formula; space group; system; method; remark; result
orthorhombic HfO₄Sn; Cmmm; Hf antisite on the Sn site; ML-r2SCAN with HSE06 band edges; further charges may be stable; E(+/0) - E_VBM 0.5 eV
monoclinic AgCF₂O₂ (001) surface; P2₁/c; -; ML-r²SCAN; -; ionization potential (IP) 7.7 eV
49.2Y₂O₃-36.1SiO₂-14.8B₂O₃ glass (mol%); -; -; ML-r2SCAN+rVV10; a learned potential made the glass; ΔE_form -3.5 eV per atom
Bi2As2Se3; R-3m; (01-12) surface; ML-RPBE; -; adsorption energy of atomic oxygen at the GGA-RPBE level 1.1 eV
platinum(110)–1L antimonene interface; -; -; ML-r2SCAN+rVV10; -; work of separation without relaxation 3.3 J/m^2
I4/mmm WSi2(110) on Cmc21 Bi2SiO5(100); -; -; ML-r2SCAN+rVV10; this method failed a lab check; work per unit area to separate the interface into two free surfaces 2.0 J/m^2
orthorhombic BO₂SeY; Cmc2₁; Mg on the Y site, at the defect's most favorable μ limit; ML-r2SCAN with HSE06 band edges; further charges may be stable; defect formation energy at mid-gap 1.0 eV
CdS/Cd0.6875Mg0.3125S0.9375Te0.0625 on In0.375Al0.625As(001); -; -; ML-HSE06+SOC; this method failed a lab check; valence band offset ΔE_v (positive if lower in Cd₀.₆₈₇₅Mg₀.₃₁₂₅S₀.₉₃₇₅Te₀.₀₆₂₅) -0.2 eV
cubic Ba₅F₂₀GaNaY₂; F4̄3m; -; ML-r²SCAN; -; electron effective mass m* 0.6 m_0
Si₀.₆₇La₀.₃₃O₁.₀₇₆N₀.₅₀₆ glass; -; -; ML-r2SCAN+rVV10; a learned potential made the glass; mass density ρ_m 4.2 g/cm³
30.9Ta₂O₅-36SiO₂-12.9La₂O₃-20.1TiO₂ glass (mol%); -; -; ML-r2SCAN+rVV10; a learned potential made the glass; Young's modulus 83 GPa
tetragonal AlLiS₄Zn₂; I4̄2m; F on the S site, at the defect's most favorable μ limit; ML-r2SCAN with HSE06 band edges; further charges may be stable; defect formation energy at mid-gap 1.4 eV
88.3SrO-11.7B₂O₃ glass (mol%); -; -; ML-r2SCAN+rVV10; a learned potential made the glass; ΔE_form -3.0 eV per atom
PbTi₀.₇₅Zr₀.₂₅O₃/calcium stannate heterojunction (substrate: SrTiO₃(001)); -; -; an ML model of a dielectric-dependent hybrid+SOC; this method failed a lab check; valence band offset ΔE_v (positive if lower in CaSnO₃) 1.9 eV
tetragonal AuFeSY₂; P4/mmm; -; ML-r²SCAN; -; enthalpy of formation -1.1 eV per atom
monoclinic Li₈Mo₂Na₄O₁₂W; C2/c; -; ML-r²SCAN; -; hole eff. mass 14 m_0
cubic ordered Ga₀.₈₇₅In₀.₁₂₅Sb; F4̄3m; -; ML-r²SCAN; -; compression modulus 52 GPa
Ge₄₀Se₁₈Ta₄S₃₈ glass; -; -; ML-r2SCAN+D3; a learned potential made the glass; predicted electronic band gap ignoring tail states 1.7 eV
tetragonal Ag₂BaGeS₄; I4̄2m; -; ML-HSE06+D3; -; predicted bandgap energy 1.6 eV
amorphous Si19Ga8Se51Te22; -; -; ML-r2SCAN+D3; a learned potential made the glass; energy of formation per atom -0.3 eV per atom
rhombohedral indium monosulfide; R3m; -; ML-r2SCAN and r2SCAN+rVV10; -; high-frequency dielectric constant 6.5
tetragonal Al₆CoZr (001) surface; P4/mmm; -; ML-r²SCAN; -; surface energy 1.5 J/m^2
monoclinic Ba₃Ca₂Sr₆; C2/m; -; ML-r²SCAN; -; predicted bandgap energy 0.0 eV
β-Ga₀.₅Al₁.₅O₃/β-AlGa₀.₇₅In₀.₂₅O₃ heterojunction (substrate: β-Ga₂O₃(010)); -; -; an ML model of a dielectric-dependent hybrid+SOC; this method failed a lab check; valence band offset ΔE_v (positive if lower in β-AlIn₀.₂₅Ga₀.₇₅O₃) 0.0 eV
As₂₉Sb₂₅Te₄₆ glass; -; -; an ML model of a learned potential; -; ρ_mass 5.7 g/cm³
amorphous Ge45Ag26Te23S6; -; -; ML-r2SCAN+rVV10; a learned potential made the glass; ΔE_form 0.1 eV per atom
hexagonal NO₅ScY₂Zr; P6̄m2; -; ML-r2SCAN+U; -; shear modulus G 76 GPa
foordite (tin niobate); -; Au on the Nb site, at the defect's most favorable μ limit; ML-r2SCAN with HSE06 band edges; further charges may be stable; defect formation energy at mid-gap 2.3 eV
GaSb₀.₈₁₂₅As₀.₁₈₇₅/cadmium selenide heterojunction (substrate: GaAs(001)); -; -; ML-HSE06+SOC; this method failed a lab check; valence band offset ΔE_v (positive if lower in CdSe) 1.5 eV
triclinic lithium teflate; P1; -; ML-r²SCAN; -; enthalpy of formation -2.2 eV per atom
aluminum nitride (0001)–Ca₃Au interface; -; -; ML-r²SCAN; -; interfacial energy σ 1.3 J/m^2
Ac10N9H; P4/m; (110) surface; ML-RPBE; -; energy of adsorption of NH₃ (GGA-RPBE) -0.5 eV